Estimates, from a fitted model

For each compound: ML-estimated band gap [eV]; ML-estimated bulk modulus [GPa]; ML-estimated highest Raman-active frequency [cm⁻¹]; ML-estimated Debye temperature θ_D [K]
H18C28Br2O2 (P21/c, monoclinic): 1.9 11 3373 244
LiGaB14: 1.9 180 1093 1135
Y0.8Al0.2N: 2.3 160 651 551
Y4AgGePS7: 2.2 73 424 308
Rb3Hf2P5S18: 2.8 18 604 201
SnS0.69Te0.31: 0.80 36 226 202
RbNd2SeClO5: 4.4 50 794 264
GeS0.45Se0.55: 1.3 39 294 238